| Compound | Theory | Gibbs free energy of grain boundary segregation [eV] |
|---|---|---|
| Mo(Ir) alloy at 750 K | ML-DFT-r2SCAN | -1.25 |
| Ni(Hg) alloy at 450 K | ML-DFT-r2SCAN | -0.82 |
| Cu(Mn) alloy at 700 K | ML-DFT-r2SCAN | -0.23 |
| Ta(Al) alloy at 600 K | ML-DFT-r2SCAN | -0.62 |
| Al(Br) alloy at 750 K | ML-DFT-r2SCAN | -1.61 |
| Ni(Tc) alloy at 550 K | ML-DFT-r2SCAN | -0.22 |
| I in Mo at 500 K | ML-DFT-r2SCAN | -1.76 |
| Cu(Bi) alloy at 450 K | ML-DFT-r2SCAN | -1.05 |
| Ru(Ca) alloy at 500 K | ML-DFT-r2SCAN | -1.18 |
| Te in Ti at 550 K | ML-DFT-r2SCAN | -0.45 |
| Al(O) alloy at 900 K | ML-DFT-r2SCAN | -0.29 |
| Ti(Ca) alloy at 450 K | ML-DFT-r2SCAN | -0.35 |
| Cu(Tl) alloy at 750 K | ML-DFT-r2SCAN | -0.73 |
| Rh(Y) alloy at 700 K | ML-DFT-r2SCAN | -1.18 |
| I in Co at 600 K | ML-DFT-r2SCAN | -1.27 |
| Au(Hg) alloy at 500 K | ML-DFT-r2SCAN | -0.27 |